Machine-learning estimates, not calculations

When Pm-3m ThTe(110) on I4/m Ti5Se4(100) is calculated with ML-predicted r2SCAN+rVV10, the work of separation is 0.9 J/m².
We ran ML-predicted r2SCAN+rVV10 on YNi2(111) [Fd-3m] deposited on ZnGeO3(0001) [R-3] (remark: this method failed a lab check: work of separation) and found that its work of separation is 3.3 J/m².
When RuAl(110) [Pm-3m] deposited on PtGeSe(100) [Pca21] is calculated with ML-predicted r2SCAN+rVV10 (remark: this method failed a lab check: work of separation), the work of separation is 2.4 J/m².
We ran ML-predicted r2SCAN+rVV10 on PdCoO2(01-12) [R-3m] deposited on Ag2F(10-10) [P-3m1] and found that its work of separation is 1.4 J/m².
When LaGa2(0001) [P6/mmm] deposited on Li(110) [Im-3m] is calculated with ML-predicted r2SCAN+rVV10, the work of separation is 1.9 J/m².
We ran ML-predicted r2SCAN+rVV10 on CoPt(001) [P4/mmm] deposited on IrO2(101) [P42/mnm] and found that its work of separation is 3.7 J/m².
When V(110) on a B2O3(01−11) (trigonal boria type) substrate is calculated with ML-predicted r2SCAN+rVV10 (remark: this method failed a lab check: a work of adhesion's change between two substrates), the work of separation is 1.4 J/m².
When I4/mmm TiGa3(112) on Fm-3m TbAs(100) is calculated with ML-predicted r2SCAN+rVV10, the work of separation is 1.4 J/m².
We ran ML-predicted r2SCAN+rVV10 on P6/mmm YSi2(11-20) on R-3m GaGeTe(0001) (remark: this method failed a lab check: work of separation) and found that its work of separation is 0.5 J/m².
When Pd(111) [Fm-3m] deposited on NbIr3(111) [Pm-3m] is calculated with ML-predicted r2SCAN+rVV10, the work of separation is 5 J/m².
We ran ML-predicted r2SCAN+rVV10 on TmAu(110) [Pm-3m] deposited on Ta3B2(100) [P4/mbm] and found that its work of separation is 3.2 J/m².
When Ni3P(110) [I-4] deposited on SrSn(010) [Cmcm] is calculated with ML-predicted r2SCAN+rVV10, the work of separation is 1.4 J/m².
When SrIn2P2(0001) [P63/mmc] deposited on WS2(0001) [P63/mmc] is calculated with ML-predicted r2SCAN+rVV10, the work of separation is 0.6 J/m².
When Cu3Au(100) [Pm-3m] deposited on MoC(10-11) [P-6m2] is calculated with ML-predicted r2SCAN+rVV10, the work of separation is 3.4 J/m².
We ran ML-predicted r2SCAN+rVV10 on R-3m TlBiS2(0001) on Fm-3m CoO(100) and found that its work of separation is 0.4 J/m².
We ran ML-predicted r2SCAN+rVV10 on CaZn2As2(10-11) [P-3m1] deposited on CaS(100) [Fm-3m] and found that its work of separation is 0.8 J/m².
When Mg(0001) [P63/mmc] deposited on MgO2H2(0001) [P-3m1] is calculated with ML-predicted r2SCAN+rVV10 (remark: this method failed a lab check: work of separation), the work of separation is 0.3 J/m².
We ran ML-predicted r2SCAN+rVV10 on HfRu(111) [Pm-3m] deposited on ScB2(0001) [P6/mmm] and found that its work of separation is 5.4 J/m².
We ran ML-predicted r2SCAN+rVV10 on GaF3(10-14) [R-3c] deposited on InGaAs2(112) [P-4m2] [zincblende (110)] and found that its work of separation is 0.8 J/m².
We ran ML-predicted r2SCAN+rVV10 on Ia-3 Dy2O3(110) on Fm-3m LiCl(100) and found that its work of separation is 0.7 J/m².
When Ac(111) [Fm-3m] deposited on Mo3Si(111) [Pm-3n] is calculated with ML-predicted r2SCAN+rVV10, the work of separation is 3.1 J/m².
When ZrTe2(0001) [P-3m1] deposited on Nb4O5(201) [P42/nmc] is calculated with ML-predicted r2SCAN+rVV10, the work of separation is 0.8 J/m².
When P-3m1 MgAl2C2(10-11) on F-43m GaP(110) is calculated with ML-predicted r2SCAN+rVV10, the work of separation is 0.8 J/m².
We ran ML-predicted r2SCAN+rVV10 on Cu(111) [Fm-3m] deposited on LiBr(100) [Fm-3m] (remark: this method failed a lab check: work of separation) and found that its work of separation is 0.4 J/m².